Surrogate-model predictions for possibly hypothetical materials

ML-PBEsol run on Ti6TaIn5(221) slab (space group Cmmm) finished: surface energy per unit area = 1.64 J/m2
ML-r2SCAN+rVV10 run on In2GeS (space group P-4m2), (102) surface finished: surface energy per unit area = 0.64 J/m2
ML-r2SCAN+rVV10 run on TlPbPS4(001) slab (space group Pnma) finished: surface energy per unit area = 0.27 J/m2
ML-r2SCAN run on Ca5Pd2Au(11-20) slab (space group R-3m) finished: surface energy per unit area = 0.63 J/m2
ML-r2SCAN+rVV10 run on La8In2Co5 (space group P-3m1), (01-11) surface finished: surface energy per unit area = 0.92 J/m2
ML-r2SCAN run on Ni3Cd(213) slab (space group I4/mmm) finished: surface energy per unit area = 1.56 J/m2
ML-r2SCAN run on MgV2O6(110) slab (space group Pbcn) finished: surface energy per unit area = 0.81 J/m2
ML-r2SCAN run on KFeO2(010) slab (space group Pbca) finished: surface energy per unit area = 0.81 J/m2
ML-r2SCAN run on RhIr3Si2 (space group Pmc21), (010) surface finished: surface energy per unit area = 2.39 J/m2
ML-r2SCAN+U run on Mg4NF5(10-1) slab (space group C2/m) finished: surface energy per unit area = 0.68 J/m2
ML-r2SCAN+rVV10 run on ScBr(110) slab (space group Pm-3m) finished: surface energy per unit area = 0.28 J/m2
ML-r2SCAN run on Eu2MgReO6 (space group P21/c), (100) surface finished: surface energy per unit area = 1.44 J/m2
ML-r2SCAN run on Cr3Rh3S8(-111) slab (space group P-1) finished: surface energy per unit area = 0.82 J/m2
ML-r2SCAN run on Mn2PdF6(310) slab (space group C2/m) finished: surface energy per unit area = 0.50 J/m2
ML-r2SCAN run on Nb2VC (space group R-3m), (10-14) surface finished: surface energy per unit area = 2.23 J/m2
ML-r2SCAN run on Ba3Ga2Sn2(001) slab (space group Immm) finished: surface energy per unit area = 0.30 J/m2
ML-r2SCAN run on CaMg2Si4NiGe3(11-29) slab (space group R-3m) finished: surface energy per unit area = 0.95 J/m2
ML-r2SCAN run on BaZr4(VO4)6(0001) slab (space group R-3) finished: surface energy per unit area = 0.52 J/m2
ML-r2SCAN run on ErSbO4(10-2) slab (space group P-1) finished: surface energy per unit area = 1.29 J/m2
ML-r2SCAN run on HeSr3Al2O6(100) slab (space group I4/mmm) finished: surface energy per unit area = 1.14 J/m2
ML-r2SCAN run on K2S2O7(100) slab (space group C2/c) finished: surface energy per unit area = 0.22 J/m2
ML-r2SCAN+rVV10 run on Nb4GeC3 (space group P63/mmc), (10-11) surface finished: surface energy per unit area = 2.43 J/m2
ML-r2SCAN run on LiAg2S2(10-10) slab (space group P-3m1) finished: surface energy per unit area = 0.34 J/m2
ML-r2SCAN run on Ba2CGeO6 (space group Fm-3m), (100) surface finished: surface energy per unit area = 0.62 J/m2
ML-r2SCAN run on CoPt3Sb8(0001) slab (space group R-3) finished: surface energy per unit area = 0.97 J/m2
ML-r2SCAN run on GaOF(10-11) slab (space group R-3m) finished: surface energy per unit area = 0.81 J/m2
ML-r2SCAN+rVV10 run on KMoSbO5(10-1) slab (space group P21/c) finished: surface energy per unit area = 0.38 J/m2
ML-r2SCAN run on As5Hg3 (space group I4/mcm), (102) surface finished: surface energy per unit area = 0.27 J/m2
ML-r2SCAN+rVV10 run on KNd3Tl2Br12(001) slab (space group P-1) finished: surface energy per unit area = 0.19 J/m2
ML-r2SCAN+U run on Na5Mn2BiF12(100) slab (space group P-1) finished: surface energy per unit area = 0.38 J/m2
ML-r2SCAN+U run on RbMnGaF6(11-20) slab (space group P312) finished: surface energy per unit area = 0.45 J/m2
ML-r2SCAN run on InSiS3 (space group P-31m), (10-10) surface finished: surface energy per unit area = 0.27 J/m2